# A fitted model's guesses for known or invented materials (not first-principles results)

Formula	Space group	System	Functional	Remark	Result
Be3CdSi4Sb8	Fmm2	-	ML-r²SCAN	-	vib. free energy (298 K) -8 meV per atom
ordered Hg0.25Zn0.75Te	Pmn2_1	aluminum on the zinc site (Al_Zn)	ML-r2SCAN+rVV10 with HSE06 band edges	further charges may be stable	(+1/0) CTL below the CBM 0.01 eV
La3Cu9Ir42Pt4Rh7	P4/mmm	-	ML-r²SCAN	-	maximum spin moment within an atomic sphere 0.37 μ_B
film of rhombohedral CaPdF6(01-12) on trigonal SrMg2Sb2(10-11), fit 2	-	-	ML-r2SCAN+rVV10	-	d_min (film–substrate) 1.84 Å